Estimates, from a fitted model

For each compound: ML-estimated band gap energy [eV]; ML-estimated Debye temperature [K]; ML-estimated thermal conductivity k [W/(m K)]
Fe3NiNb2O9 is 1.78, 449, 2.47
Mn₄N₆O₁₃ is 2.80, 316, 2.50
Hg₀.₄Co₀.₆TeI is 1.16, 145, 0.85
Al₀.₉₉Ga₀.₀₁As is 2.23, 391, 47.6
Rb₂TeMo₃O₁₂ (P6₃, no. 173) is 3.07, 264, 1.13
Ce₅As₂S₉I₃ is 2.01, 219, 0.86
Sn₂Ga₂O₇ (Fm3̄m, no. 225) is 3.84, 522, 5.6
Rb2W3Se3O16 is 3.63, 263, 1.61